1. Ba4Sr2N3F3 (space group P21), (100) surface, from the bulk band edges: ML-HSE06 hybrid DFT IP 2.22 eV
2. calcium copper oxide (CaCu₂O₃) (space group Cmmm), (101) slab, from the bulk band edges: ML-HSE06 hybrid DFT IP 5.49 eV
3. gadolinium molybdenum oxide (Gd₂Mo₂O₉) (space group Pbcn), (010) slab, from the bulk band edges: ML-HSE06 hybrid DFT IP 8.62 eV
4. barium metaniobate (010) surface (space group C2/m), from the bulk band edges: ML-HSE06 hybrid DFT IP 7.37 eV
5. Sc₃LuGe₄Te₁₀ (001) surface (space group P1̄), from the bulk band edges: ML-HSE06 hybrid DFT IP 5.10 eV
6. LiGaO2 (space group Pna21), (010) surface, from the bulk band edges: ML-HSE06 hybrid DFT IP 8.06 eV
7. titanium dioxide (110) surface (space group P4₂/mnm), from the bulk band edges: ML-r2SCAN meta-GGA IP 7.54 eV
8. manganese vanadium selenide (Mn₃VSe₄) (space group Cmm2), (111) slab, from the bulk band edges: ML-HSE06 hybrid DFT IP 5.78 eV
9. CaH₆S₄O₁₆ (001) surface (space group P1̄), from the bulk band edges: ML-HSE06 hybrid DFT IP 9.51 eV
10. hafnium phosphide (HfP₄) (space group P2₁/c), (001) slab, from the bulk band edges: ML-r2SCAN meta-GGA IP 5.26 eV
11. KAuI₄O₁₂ (301̄) surface (space group C2), from the bulk band edges: ML-r2SCAN meta-GGA IP 7.46 eV
12. francium sodium tantalum selenide (FrNa₂TaSe₄) (space group I4̄2m), (211) slab, from the bulk band edges: ML-HSE06 hybrid DFT IP 5.47 eV